FeHfP [P4/nmm] by ML-r²SCAN => lowest plasma frequency 2.09 eV
C12H18AgGe5O3S [Pmn21] by ML-r²SCAN+rVV10 shifted to the HSE06 gap => birefringence at long wavelengths 0.096
SrPd2Ga [Pbam] by ML-r²SCAN => reflectance (550 nm) 51.8 %
LaPd2Ni3 [Pmma] by ML-r²SCAN => net moment 0.238 μB per atom